All results below come from a machine-learned surrogate that estimates what the named method would give; none is a calculation or measurement. Some random noise has been added.

For the Sn-Bi pair (Sn$_{\mathrm{Al}}$–Bi$_{\mathrm{O}}$) in corundum (aluminium oxide), the estimated HSE06 binding energy (positive if they attract) (between neutral defects) is 3.93 eV.
Question: For Ag(001) deposited over Cl at an areal density of 11.8 nm^-2 on IrO$_{2}$(100) (rutile type) (remark: not checked against measurements), what is the work of adhesion (energy per area to part the interface into relaxed surfaces, leaving the impurity where the energy is lower) in estimated r²SCAN? Answer: 1.0 J/m^2.
Density functional theory with estimated HSE06 puts the E_bind (neutral pair from neutral constituents, positive = bound) for Cu on Hf's site next to P on O's site in HfO2 (Pca21) at 4.13 eV.
When the Znᵢ–Cuᵢ complex in hexagonal boron nitride is treated with estimated HSE06, the binding energy (positive if they attract) (between neutral defects) is 2.4 eV.
Within estimated r²SCAN, the interface segregation energy (lowest-energy interface site minus semiconductor bulk site) for one Mo atom in an interstitial position placed at the a-Hf$_{2}$La$_{2}$O$_{7}$-on-Si(001) interface (remark: an idealized interface; a learned potential made the glass) comes to 1.06 eV.
With the estimated HSE06 functional, the complex binding energy (neutral defects, isolated defects minus complex) for the Sr–Se complex (Sr_Hf–Se_O) in tetragonal hafnium silicate (HfSiO4) (I41/amd) works out to about 1.6 eV.
Estimated HSE06 predicts the interstitial binding energy (relative to the existing neutral cluster and a distant neutral interstitial, positive if bound) for the defect in diamond-cubic Ge (Fd-3m) made by adding a single Pt interstitial to the vacancy-centred Al2V cluster to be 4.17 eV.
The estimated HSE06 data give the pairing energy for neutral pair from neutral constituents (> 0 is attractive) for a vacancy of O next to interstitial C in cubic Sc2O3 (Ia-3) as about 4.6 eV.
Question: For a complex of one vacancy and one B and three N on adjoining lattice sites in Si, what is the total association energy (energy released when the vacancy and all dopants come together, all species neutral) in estimated HSE06? Answer: 8.1 eV.
For Pd(001) on RuO$_{2}$(110) (rutile type) with F at an areal density of 13.3 nm^-2 where the two meet (remark: this method has passed no lab check, and failed one on pairs that react), we find the estimated r2SCAN+rVV10 separation energy per unit area (after relaxation, impurity kept on the side that minimizes the energy) to be 1.4 J/m^2.
Modelling the Mo(110)/SiO$_{2}$(0001) (quartz structure) interface after the addition of 13.4 H atoms per square nanometre (remark: this method failed a lab check: a work of adhesion's change between two substrates) with estimated r2SCAN+rVV10, one finds that the work of separation (relaxed, with the impurity staying on whichever surface gives the lower energy) is 0.24 J/m^2.
Estimated r2SCAN+rVV10 | the Nb(110)-on-TiAl-terminated Ti$_{3}$AlC(111) (antiperovskite type) interface carrying F at a dose of 1.3e15 cm^-2 (remark: this method has passed no lab check, and failed one on pairs that react) | relaxed film-substrate work of separation | 0.8 J/m^2
For the silver–sulfur complex (Ag(i)–S(O)) in bixbyite In2O3, the E_bind (neutral defects, isolated defects minus complex) at the estimated HSE06 level of theory is about 0.3 eV.
As for a single Ge atom replacing Si at the interface of LaGe (relaxed from COD 7222537) on Si(111) (remark: an idealized interface), the solute segregation energy (energy with the dopant at its preferred interface site less that with it in the semiconductor) with estimated r²SCAN comes out at about -0.09 eV.
Within the estimated HSE06 approximation, the pair binding energy (neutral defects, energy cost of separating the pair) for Sc_Cd–Sb_Te in zinc-blende CdTe takes the value about 1.6 eV.
Entry for a vacancy of O next to Ba on La's site in hexagonal La2O3 (P-3m1): estimated HSE06 binding energy (positive if they attract) (between neutral defects) = 4.1 eV.
